Formula, Symmetry, Case, Theory, Result
Sr3Pd7Si2, #166, -, ML-r2SCAN meta-GGA, predicted band gap 0.00 eV
SrScAlTiO6, #4, (100) face, ML-r2SCAN meta-GGA, surface energy 1.37 J/m2